Neural-network predictions for known or invented materials:

When monoclinic Sr$_2$TmSbO$_6$ (P2$_1$/c) (300 K) is calculated with ML-r²SCAN, the phonon thermal conductivity of the isotopically pure crystal is 4 W/m-K.

When orthorhombic Ca$_3$HgO$_4$ (Cmmm) (300 K) is calculated with ML-r²SCAN, the phonon thermal conductivity of the isotopically pure crystal is 5 W/m-K.

We ran ML-r²SCAN on monoclinic Ba$_2$HfReN$_5$ (P2$_1$/m) (300 K) and found that its phonon thermal conductivity of the isotopically pure crystal is 2.5 W/m-K.

We ran ML-r2SCAN+rVV10 on monoclinic Cs$_3$Be$_3$ZnSb$_5$ (Pc) (300 K) and found that its phonon thermal conductivity of the isotopically pure crystal is 1.0 W/m-K.

We ran ML-r²SCAN on monoclinic Ca$_2$YbVO$_6$ (P2$_1$/c) (300 K) and found that its phonon thermal conductivity of the isotopically pure crystal is 3.0 W/m-K.

When SrHgS2 (Pnnm) (at 300 K) is calculated with ML-r2SCAN+rVV10, the phonon thermal conductivity of the isotopically pure crystal is 1.9 W/m-K.

When monoclinic CsTlO (C2/m) is calculated with ML-r²SCAN, the mean κ$_{lat}$ at room temperature with no phonon–isotope scattering (r2SCAN phonon BTE) is 1.2 W/m-K.

We ran ML-r²SCAN on tetragonal MgSnAs$_2$ (I$\bar{4}$2d) (temperature: 300) and found that its mean κ$_{lat}$ at room temperature with no phonon–isotope scattering (r2SCAN phonon BTE) is 14 W/m-K.

We ran ML-r2SCAN+rVV10 on tetragonal BaCe$_2$FeS$_5$ (I4/mcm) (300 K) and found that its phonon thermal conductivity of the isotopically pure crystal is 1.2 W/m-K.

We ran ML-r²SCAN on orthorhombic Lu$_2$Mg$_2$O$_5$ (Cmcm) (300 K) and found that its phonon thermal conductivity of the isotopically pure crystal is 8 W/m-K.

When TlPSeS2 (Immm) (at 300 K) is calculated with ML-r2SCAN+rVV10, the phonon thermal conductivity of the isotopically pure crystal is 0.5 W/m-K.

We ran ML-r²SCAN on orthorhombic Ba$_6$AlB$_3$N$_8$ (Immm) (temperature: 300) and found that its mean κ$_{lat}$ at room temperature with no phonon–isotope scattering (r2SCAN phonon BTE) is 1.4 W/m-K.

We ran ML-r2SCAN+rVV10 on monoclinic LiBi$_3$Te$_2$I$_6$ (C2) (temperature: 300) and found that its mean κ$_{lat}$ at room temperature with no phonon–isotope scattering (r2SCAN phonon BTE) is 0.5 W/m-K.

We ran ML-r²SCAN on triclinic BaCa$_3$TiN$_4$ (P$\bar{1}$) (300 K) and found that its phonon thermal conductivity of the isotopically pure crystal is 2.8 W/m-K.

When Gd2Si2O7 (C2/m) (at 300 K) is calculated with ML-r²SCAN, the phonon thermal conductivity of the isotopically pure crystal is 6 W/m-K.

When orthorhombic NiWS$_4$ (Ibam) (300 K) is calculated with ML-r²SCAN, the phonon thermal conductivity of the isotopically pure crystal is 10 W/m-K.

We ran ML-r²SCAN on tetragonal KRbPbO$_2$ (I4/m) (300 K) and found that its phonon thermal conductivity of the isotopically pure crystal is 1.0 W/m-K.

We ran ML-r2SCAN+U on Zn2GeO3 (P-1) (at 300 K) and found that its phonon thermal conductivity of the isotopically pure crystal is 3 W/m-K.

We ran ML-r2SCAN+rVV10 on orthorhombic CaMgBr$_4$ (Ibam) and found that its mean κ$_{lat}$ at room temperature with no phonon–isotope scattering (r2SCAN phonon BTE) is 0.9 W/m-K.

When monoclinic Ag$_4$WO$_5$ (P2$_1$/c) (temperature: 300) is calculated with ML-r²SCAN, the mean κ$_{lat}$ at room temperature with no phonon–isotope scattering (r2SCAN phonon BTE) is 0.9 W/m-K.

When tetragonal sodium hydrogen fluoride (I4/mcm) (300 K) is calculated with ML-r²SCAN, the phonon thermal conductivity of the isotopically pure crystal is 4 W/m-K.

We ran ML-r²SCAN on cubic Be$_4$TeO$_7$ (F$\bar{4}$3m) (300 K) and found that its phonon thermal conductivity of the isotopically pure crystal is 76 W/m-K.

When trigonal KMgIrH$_6$ (P3m1) is calculated with ML-r2SCAN+rVV10, the mean κ$_{lat}$ at room temperature with no phonon–isotope scattering (r2SCAN phonon BTE) is 5 W/m-K.

We ran ML-r²SCAN on tetragonal Ba$_{24}$Sr$_7$Ga$_6$SnO$_{41}$ (I$\bar{4}$) (300 K) and found that its phonon thermal conductivity of the isotopically pure crystal is 1.0 W/m-K.